the interface between crystalline AlW and a-HfSiO₄ was studied in ML-DFT-r2SCAN (remark: a learned potential made the glass), where its rigid work of separation equals 1.64 J m-2.
Within ML-DFT-r2SCAN, LaFe on amorphous ZrO2 (remark: a learned potential made the glass) is found to have a rigid work of separation of 3.19 J m-2.
Within ML-DFT-r2SCAN, the interface between W₃Nb and a-SiO₂ (remark: a learned potential made the glass) is found to have a rigid work of separation of 2.12 J m-2.
the interface between crystalline NbTaN₂ and a-ZrO₂ was studied in ML-DFT-r2SCAN (remark: a learned potential made the glass), where its rigid work of separation equals 2.14 J m-2.